Estimates, from a fitted model

For each compound: ML-estimated band gap [eV]; ML-estimated compression modulus [GPa]; ML-estimated indentation hardness [GPa]; ML-estimated atomic volume Ω [Å³ per atom]; ML-estimated highest optical mode frequency [meV]
Ba₂BiInTe₅, 1.18 31.7 1.51 36.3 21.7
KBiBr₄O₁₂ (C2), 3.97 25.2 1.95 16.13 106
Na₁.₆Rb₀.₄TiTeO₆, 3.28 86 4.46 13.07 105
Mn₂Ti₂O₇, 1.79 162 9.2 10.91 92.7
GaCuO3, 2.26 100 8.1 10.83 89.6
Ba₀.₇₅Sr₀.₂₅P₂O₆, 7.70 52 3.76 13.88 153
Mn₀.₇SiBe₀.₃N₂, 3.90 202 15.9 10.16 125
CuCO0.8S0.2NI0.04, 3.67 21.8 2.17 15.22 287
YCoTe₂, 0.17 48.8 2.60 24.5 26.7
LaAl₀.₀₂Bi₀.₉₈SeSO, 0.49 64 1.95 23.3 57.1
K₃Ta₃Ge₂Se₁₃, 1.43 21.4 1.85 27.6 39.5
Gd₀.₆Sm₀.₄H₂NO₅, 4.88 59 1.77 10.27 333
K₂SrCl₄ (Pnma), 7.62 20.6 0.284 30.4 27.4
Cd₀.₈Ca₀.₂O, 2.68 138 4.65 13.12 50.7
Lu0.78Ho0.22PO4, 8.35 161 7.8 11.76 134
Lu2HgSe4, 1.27 64 1.99 26.7 26.8